# Machine-learning estimates (not first-principles results)

Formula & Theory & Remark & Work of separation [J/m²] \\
\hline
orthorhombic Si$_2$N$_2$O (100)/rhombohedral La$_4$Ti$_3$O$_{12}$ (0001) interface & ML-r2SCAN+rVV10 & this method failed a lab check & 1.41 \\